{"compound": "Ta3NbZn2CN", "space_group": "P3m1, no. 156", "method": "ML-r2SCAN", "reflectance at the dip [%]": 47.2}
{"compound": "Sr2CuZn3Si4", "space_group": "P-4m2, no. 115", "method": "ML-r2SCAN", "reflectance at the dip [%]": 41.7}
{"compound": "ScTiRh2", "space_group": "Fm-3m", "method": "ML-r2SCAN", "reflectance at the dip [%]": 37.8}
{"compound": "Si8Ta", "space_group": "Fmmm, no. 69", "method": "ML-r2SCAN", "reflectance at the dip [%]": 50.4}
{"compound": "MgZr4Co5", "space_group": "P4/mmm", "method": "ML-r2SCAN", "reflectance at the dip [%]": 47.0}
{"compound": "AgSiS2", "space_group": "R-3m, no. 166", "method": "ML-r2SCAN+rVV10", "reflectance at the dip [%]": 18.8}
{"compound": "Mn6PGe", "space_group": "Pmm2, no. 25", "method": "ML-r2SCAN", "reflectance at the dip [%]": 45.7}
{"compound": "Si9NiSb7RhAu14", "space_group": "Pm, no. 6", "method": "ML-r2SCAN", "reflectance at the dip [%]": 55.3}
{"compound": "Ba3SrMgZn2Sn6", "space_group": "R3m, no. 160", "method": "ML-r2SCAN", "reflectance at the dip [%]": 44.8}
{"compound": "Ti2CSe", "space_group": "R3m, no. 160", "method": "ML-r2SCAN", "reflectance at the dip [%]": 37.0}
{"compound": "LiBiSn2S4", "space_group": "P2/m", "method": "ML-r2SCAN", "reflectance at the dip [%]": 43.1}
{"compound": "Y3PtGe3", "space_group": "C2/m, no. 12", "method": "ML-r2SCAN", "reflectance at the dip [%]": 40.6}
{"compound": "HfPt6Cu", "space_group": "P4/mmm, no. 123", "method": "ML-r2SCAN", "reflectance at the dip [%]": 54.0}
{"compound": "HfCrPt2", "space_group": "P4/mmm, no. 123", "method": "ML-r2SCAN", "reflectance at the dip [%]": 47.9}
{"compound": "BaLa3Mg2Tl2Pd", "space_group": "P4/mmm, no. 123", "method": "ML-r2SCAN", "reflectance at the dip [%]": 48.7}
{"compound": "LaAu6Ga", "space_group": "P-62c, no. 190", "method": "ML-r2SCAN", "reflectance at the dip [%]": 47.1}
{"compound": "TiMoRu2", "space_group": "P4/mmm, no. 123", "method": "ML-r2SCAN", "reflectance at the dip [%]": 58.4}
{"compound": "InY2S4", "space_group": "Fd-3m, no. 227", "method": "ML-r2SCAN", "reflectance at the dip [%]": 8.5}
{"compound": "Rh6CuIn5", "space_group": "Immm, no. 71", "method": "ML-r2SCAN", "reflectance at the dip [%]": 46.6}
{"compound": "Zr5CN4", "space_group": "R-3m", "method": "ML-r2SCAN", "reflectance at the dip [%]": 10.8}
{"compound": "Ca5Y5Ga6C2", "space_group": "Cm", "method": "ML-r2SCAN", "reflectance at the dip [%]": 45.2}
{"compound": "Ca5Ag3P2Pd5", "space_group": "I4/mmm, no. 139", "method": "ML-r2SCAN", "reflectance at the dip [%]": 39.6}
{"compound": "Sc6IrAu", "space_group": "Pm-3, no. 200", "method": "ML-r2SCAN", "reflectance at the dip [%]": 38.5}
{"compound": "Ba3Ir4Sn4", "space_group": "I-43m", "method": "ML-r2SCAN", "reflectance at the dip [%]": 38.3}
{"compound": "In4GaCu2", "space_group": "P3121, no. 152", "method": "ML-r2SCAN", "reflectance at the dip [%]": 76.5}
{"compound": "HfIr4Si3", "space_group": "P4/mmm, no. 123", "method": "ML-r2SCAN", "reflectance at the dip [%]": 39.7}
{"compound": "RuAgCu", "space_group": "P4/nmm, no. 129", "method": "ML-r2SCAN", "reflectance at the dip [%]": 65.2}
{"compound": "ZrIr4ZnGa2", "space_group": "P4/mmm, no. 123", "method": "ML-r2SCAN", "reflectance at the dip [%]": 45.9}
{"compound": "Ca2La6Y9ScCr12", "space_group": "P-3m1, no. 164", "method": "ML-r2SCAN", "reflectance at the dip [%]": 46.6}
{"compound": "Fe3W2Rh", "space_group": "P4/mmm, no. 123", "method": "ML-r2SCAN", "reflectance at the dip [%]": 55.0}
{"compound": "CaSc6Ga6", "space_group": "Immm, no. 71", "method": "ML-r2SCAN", "reflectance at the dip [%]": 47.4}
{"compound": "Zr3GeC2Se2", "space_group": "P3m1", "method": "ML-r2SCAN", "reflectance at the dip [%]": 36.3}